Surrogate-model predictions

1. silicon, H_Si–V_Si complex with charge -2: surrogate HSE06 migration barrier 1.81 eV
2. rutile SnO2, C on interstitial sites with charge +2: ML-r2SCAN migration energy 1.26 eV
3. SiC, Si-site Ni with an adjacent Si vacancy [0], 3C: ML-r2SCAN diffusion barrier 4.75 eV
4. ZnTe, Nb on Zn moving with a neighbouring V_Zn with charge 0, zinc-blende: estimated r2SCAN migration barrier 1.56 eV
5. NiSi [Pnma], F migration by the vacancy mechanism, orthorhombic, on Ni's site, paired with a vacancy of Ni: ML-predicted r2SCAN migration barrier 2.2 eV
6. HfSiO4, diffusing Mn interstitials carrying total charge +4, zircon-type: ML-estimated r2SCAN migration barrier 0.91 eV
7. SnO [P4/nmm], interstitial Si diffusion, tetragonal, charge +4: estimated r2SCAN migration barrier 1.48 eV